Estimates for ideal, clean interfaces

Lu(0001)/KBrO3(11-20) interface
functional: surrogate r2SCAN+rVV10
remark: this method failed a lab check: work of separation
work of separation W_sep: 8.55 J/m2

Ru(10-11)/ZrMo2(100) interface
functional: surrogate r2SCAN+rVV10
work of separation W_sep: 5.14 J/m2

Pb(100)/Ta4N5(001) interface
functional: surrogate r2SCAN+rVV10
work of separation W_sep: 1.13 J/m2

Pt3Sn(111) deposited on MnP-type PtSi(210)
functional: surrogate r2SCAN+rVV10
remark: this method has passed no lab check, and failed one on pairs that react
work of separation W_sep: 2.86 J/m2

CuAu3(110)/Li(110) interface
functional: surrogate r2SCAN+rVV10
work of separation W_sep: 2.82 J/m2

TaN(10-10) (P-62m)/Ba3SnO(111) interface
functional: surrogate r2SCAN+rVV10
work of separation W_sep: 2.29 J/m2

TmNiSb(110)/YNiBi(100) interface
functional: surrogate r2SCAN+rVV10
work of separation W_sep: 2.09 J/m2

MgB2(10-11)/AuZn(111) interface
functional: surrogate r2SCAN+rVV10
work of separation W_sep: 2.03 J/m2

Nb5Se4(100)/TaAs2(20-1) interface
functional: surrogate r2SCAN+rVV10
work of separation W_sep: 0.7 J/m2

Pm-3m RuAl(100) on Pnma PtSi(100)
functional: surrogate r2SCAN+rVV10
work of separation W_sep: 5.09 J/m2

TaN(11-20) (P-62m)/NbIr(110) interface
functional: surrogate r2SCAN+rVV10
work of separation W_sep: 3.84 J/m2

Ni3P(100)/InGaAs2(100) [zincblende (110)] interface
functional: surrogate r2SCAN+rVV10
remark: this method failed a lab check: work of separation
work of separation W_sep: 1.83 J/m2

Ni3P(101)/Pt3Si(110) interface
functional: surrogate r2SCAN+rVV10
work of separation W_sep: 3.18 J/m2

Ga4GeO8(001)/ZnSnSb2(110) interface
functional: surrogate r2SCAN+rVV10
work of separation W_sep: 1.11 J/m2

P63/mmc Ti3Al(0001) on Pm-3m LaCd(110)
functional: surrogate r2SCAN+rVV10
work of separation W_sep: 2.58 J/m2

Zr(0001)/Co2MnSi(110) interface
functional: surrogate r2SCAN+rVV10
work of separation W_sep: 4.25 J/m2

V3Sb(110)/Ru(10-11) interface
functional: surrogate r2SCAN+rVV10
work of separation W_sep: 5.91 J/m2

P63/mmc Ti3Al(0001) on P63/mmc Zr2InN(0001)
functional: surrogate r2SCAN+rVV10
work of separation W_sep: 4.02 J/m2

VIr3(110)/Mg(0001) interface
functional: surrogate r2SCAN+rVV10
work of separation W_sep: 3.7 J/m2

Pm-3m Ti3AlN(110) on Pm-3m TbZn(110)
functional: surrogate r2SCAN+rVV10
work of separation W_sep: 3.12 J/m2

Ni3Si(110)/NaH(100) interface
functional: surrogate r2SCAN+rVV10
remark: this method failed a lab check: work of separation
work of separation W_sep: 2.12 J/m2

CoAl(110) deposited on anti-anatase-type Mo2N(100)
functional: surrogate r2SCAN+rVV10
remark: this method has passed no lab check, and failed one on pairs that react
work of separation W_sep: 3.49 J/m2

I41/amd Sn(101) on P4/mmm FePt(100)
functional: surrogate r2SCAN+rVV10
work of separation W_sep: 3.38 J/m2

Pd7Se2(001)/ZnGeN2(010) interface
functional: surrogate r2SCAN+rVV10
remark: this method failed a lab check: work of separation
work of separation W_sep: 1.74 J/m2

Gd3NbO7(010)/BaS(100) interface
functional: surrogate r2SCAN+rVV10
work of separation W_sep: 0.59 J/m2

TiTe2(0001)/c-BN(111)B interface
functional: surrogate r2SCAN+rVV10
remark: this method failed a lab check: work of separation
work of separation W_sep: 0.67 J/m2

Pm-3m LaPd3(100) on Pnma LaAsTe(101)
functional: surrogate r2SCAN+rVV10
remark: this method failed a lab check: work of separation
work of separation W_sep: 1.85 J/m2

TiRu(110)/Cs2SnCl6(110) interface
functional: surrogate r2SCAN+rVV10
remark: this method failed a lab check: work of separation
work of separation W_sep: 1.23 J/m2

Ba2Nb5O9(001)/BaPd(111) interface
functional: surrogate r2SCAN+rVV10
work of separation W_sep: 1.71 J/m2

C2/m BiS2(10-1) on Fd-3m ZnGa2O4(100)
functional: surrogate r2SCAN+rVV10
work of separation W_sep: 1.43 J/m2

NiSi(001)/hexagonal GaN(10-10) interface
functional: surrogate r2SCAN+rVV10
remark: this method failed a lab check: work of separation
work of separation W_sep: 3.52 J/m2

Os(0001)/GaF3(0001) interface
functional: surrogate r2SCAN+rVV10
remark: this method failed a lab check: work of separation
work of separation W_sep: 1.83 J/m2